A fitted model's guesses for real and hypothetical materials (not calculations)

ML-r2SCAN+rVV10 with HSE06 band edges predicts that the LiTaO3(11-20) (R3c)/Ba2TiO4(10-1) (P21/c) interface has a valence offset (film less substrate) of -0.63 eV.

ML-r2SCAN gives the (331) surface of Ti2TaCo (space group Fm-3m) a work function of 4.00 eV.

ML-r2SCAN gives La9Sc3Pa4Ir12Os4 (100) (space group Cmce) an adsorption energy of H2O by r2SCAN of -0.82 eV.

ML-HSE06 with spin–orbit coupling gives InAs0.9375Sb0.0625/In0.1875Al0.8125As0.4375Sb0.5625 on GaSb(001) (remark: this method failed a lab check) a hole barrier from the first layer into the second of -0.01 eV.

ML-r2SCAN+rVV10 predicts that the (001) surface of Fr7Ca2H11 (space group I4/mmm) has an ionization potential of 3.52 eV.

ML-r2SCAN+rVV10 predicts that the Ir(110)/α-In2Se3 monolayer (tetrahedral In down) junction has a unrelaxed work of separation of 2.73 J/m².

ML-HSE06 predicts that Mg4PdS8 (space group C2/m) has a predicted band gap of 1.24 eV.

ML-r2SCAN gives a film of RuB2 on BP(110) an interface energy of 2.09 J/m².

ML-r2SCAN predicts that Pr6N3S4Br (015) (space group Pnma) (from the bulk band edges) (remark: 4f levels left out) has an ionization potential of 4.71 eV.

ML-r2SCAN+rVV10 gives amorphous Hf43Al26La24Zr7 oxide (remark: a learned potential made the glass) a Young's modulus of 122 GPa.

ML-r2SCAN predicts that ScCo12Ni15PtSe (space group P4/nmm) has a plasma frequency of 3.92 eV.

ML-r2SCAN+rVV10 with HSE06 band edges predicts that a Pt(111) (Fm-3m) contact to PbF2(111) (Fm-3m), coincidence cell 2 (remark: this method failed a lab check) has an electron barrier of 3.12 eV.